Calculated results with some random noise added

According to approximate HSE06, Lu on Hf's site next to Mg on Hf's site in monoclinic HfO2 (P21/c) (remark: the host may rearrange around Lu_Hf–Mg_Hf(+2); the host may rearrange around Mg_Hf(+1)) has a stabilization energy of the pair in Lu_Hf(+1) + Mg_Hf(+1) → Lu_Hf–Mg_Hf(+2) of 0.59 eV.
According to approximate HSE06, a vacancy of Sb next to interstitial H in zinc-blende GaSb (F-43m) (remark: v_Sb–H_i(-1) can rearrange into a lower defect; v_Sb–H_i can rearrange into a lower defect; v_Sb can rearrange into a lower defect; the host may rearrange around H_i(-1)) has a defect-pair binding energy for v_Sb(0) + H_i(-1) → v_Sb–H_i(-1) of 1.76 eV.
At the approximate HSE06 level, O on N's site next to Si on Ga's site in wurtzite GaN (P63mc) shows a binding energy for E_F pinned at the conduction band's bottom of -0.57 eV.
At the approximate HSE06 level, Ta on Hf's site next to Y on Zr's site in HfZrO4 (Pc) (an ordered alloy) shows a fixed-charge binding energy for Ta_Hf(0) + Y_Zr(-1) → Ta_Hf–Y_Zr(-1) of -0.29 eV.